crystal  functional  remark  VBO (first layer relative to the second layer) [eV]
Al0.375Ga0.625As0.8125P0.1875/In0.125Al0.0625Ga0.8125As on Si(001)  ML-HSE06 with spin–orbit coupling  this method failed a lab check  -0.33
AlGaN (Al content 18.75%)/InGaN (In content 31.25%) interface on GaN(0001)  ML-HSE06 with spin–orbit coupling  this method failed a lab check  -0.50
InAs/In0.3125Al0.4375Ga0.25As on GaAs0.5P0.5(001)  ML-HSE06 with spin–orbit coupling  this method failed a lab check  0.46
InAlAs (In content 50%)/InGaAs (In content 62.5%) interface on In0.875Ga0.125As(001)  ML-HSE06 with spin–orbit coupling  this method failed a lab check  -0.23
GaAsP (P content 81.25%)/AlAsSb (Sb content 18.75%) interface on GaAs(110)  ML-HSE06 with spin–orbit coupling  this method failed a lab check  -0.11
In0.5Al0.125Ga0.375Sb/In0.1875Al0.4375Ga0.375Sb interface on InAs(001)  ML-HSE06 with spin–orbit coupling  this method failed a lab check  0.22
Zn0.25Mg0.75S/In0.6875Al0.3125As0.75Sb0.25 on Zn0.625Cd0.375S0.125Se0.875(110)  ML-HSE06 with spin–orbit coupling  this method failed a lab check  -2.40
Al0.5625Ga0.4375As/Zn0.8125Cd0.1875S0.5625Se0.4375 on In0.125Ga0.875As(110)  ML-HSE06 with spin–orbit coupling  this method failed a lab check  0.95
In0.0625Al0.5Ga0.4375Sb/Al0.3125Ga0.6875Sb on InP(001)  ML-HSE06 with spin–orbit coupling  this method failed a lab check  -0.05
InP/HgCdSe (Hg content 37.5%) interface on InP(001)  ML-HSE06 with spin–orbit coupling  this method failed a lab check  -0.07
InAlP (In content 68.75%)/Al0.5625Ga0.4375As0.25Sb0.75 interface on InP(001)  ML-HSE06 with spin–orbit coupling  this method failed a lab check  -0.93
InGaAs (In content 25%)/InAlP (In content 75%) interface on InAs(001)  ML-HSE06 with spin–orbit coupling  this method failed a lab check  0.53
AlAsSb (Sb content 87.5%)/In0.4375Al0.5625As0.9375P0.0625 interface on GaAs(001)  ML-HSE06 with spin–orbit coupling  this method failed a lab check  0.83
CdSTe (Te content 25%)/InAlAs (In content 31.25%) interface on AlAs0.875Sb0.125(001)  ML-HSE06 with spin–orbit coupling  this method failed a lab check  -0.33
In0.125Al0.625Ga0.25As0.5Sb0.5/In0.8125Ga0.1875As0.375P0.625 interface on GaSb(001)  ML-HSE06 with spin–orbit coupling  this method failed a lab check  0.21
ZnCdSe (Zn content 81.25%)/SiGe (Ge content 90.625%) interface on GaAs(001)  ML-HSE06 with spin–orbit coupling  this method failed a lab check  -1.36